Surrogate-model predictions

TiPtGe(110) with a cubic CdS(110) overlayer by ML-r2SCAN+rVV10 => W_sep 1.98 J m⁻²
Ta₂Ni(110) with a V₂C(010) overlayer by ML-r2SCAN+rVV10 => W_sep 5.65 J m⁻²
CuZn(110) on Ta2Si(101) (CuAl2 structure) by ML-r2SCAN+rVV10 (remark: this method has passed no lab check, and failed one on pairs that react) => W_sep 3.54 J m⁻²
Nd₂O₃(011̄1) with a NiSi(111) overlayer by ML-r2SCAN+rVV10 (remark: this method failed a lab check: work of separation) => W_sep 1.53 J m⁻²
Co₂B(110) with a Bi₂Ir₂O₇(111) overlayer by ML-r2SCAN+rVV10 => W_sep 3.22 J m⁻²
Ti(101̄1) with a Ta₃B₂(100) overlayer by ML-r2SCAN+rVV10 => W_sep 4.69 J m⁻²
Hf₂S(101̄2) with a CrB(111) overlayer by ML-r2SCAN+rVV10 => W_sep 3.84 J m⁻²
Ca(001) on B-ended W2B(001) (CuAl2 structure) by ML-r2SCAN+rVV10 (remark: this method has passed no lab check, and failed one on pairs that react) => W_sep 2.44 J m⁻²
Pm-3m Ba3SnO(110) on Pnma Pd3B(001) by ML-r2SCAN+rVV10 => W_sep 1.78 J m⁻²
I4/m Ti5Te4(110) on Immm Nb3B4(001) by ML-r2SCAN+rVV10 => W_sep 2.11 J m⁻²
PtCoO₂(0001) with a Ru₇B₃(0001) overlayer by ML-r2SCAN+rVV10 => W_sep 5.64 J m⁻²
NaCl(100) with a Mg(0001) overlayer by ML-r2SCAN+rVV10 (remark: this method failed a lab check: work of separation) => W_sep 0.18 J m⁻²